Approximate values: calculated results with some random noise added.

Property: Schottky barrier height for holes; system: zinc sulfide (110) with an yttrium dicarbide overlayer (remark: this method failed its lab check); approximate r²SCAN with HSE06 band edges value: about 2.6 eV.
For rhombohedral molybdenum disulfide (0001) on top of rhombohedral LaCuO2(01-12), the Ec(MoS2) - Ec(LaCuO2) expected from approximate r²SCAN+rVV10 with HSE06 band edges is -2.53 eV.
Going by approximate HSE06 + SOC, the Ec(Si0.21875Ge0.78125) - Ec(Si0.96875Sn0.03125) for the Si0.96875Sn0.03125/Si0.21875Ge0.78125 heterojunction, pseudomorphic on Si0.75Ge0.25(001) should be 0.23 eV.
Modelling amorphous alumina with a CdGa overlayer (remark: a learned potential made the glass) with approximate r2SCAN meta-GGA, one finds that the work of separation W_sep without relaxation is about 0.21 J/m^2.
Based on approximate HSE06 + SOC, the Ec(Hg0.4375Zn0.5Mg0.0625S0.875Te0.125) - Ec(Al0.3125Ga0.6875As0.9375Sb0.0625) for Al0.3125Ga0.6875As0.9375Sb0.0625/Hg0.4375Zn0.5Mg0.0625S0.875Te0.125 on GaAs(110) (remark: this method failed a lab check: barrier for electrons) is estimated at -0.79 eV.
